Estimated by a model fitted to DFT

crystal & method & remark & W_sep [J/m2] \\
\hline
I4/mmm Bi2O2Te(112) on P42/mbc PdSe(100) & ML-r²SCAN+rVV10 & - & 0.82 \\
Cmcm CrB(010) on I4/mcm SrS2(001) & ML-r²SCAN+rVV10 & this method failed a lab check: work of separation & 2.66 \\
Sb2TeSe2(0001) on top of trigonal La2O3(0001) & ML-r²SCAN+rVV10 & - & 0.36 \\
Gd2BiO2(001) on top of ZrMo2(110) & ML-r²SCAN+rVV10 & - & 2.98 \\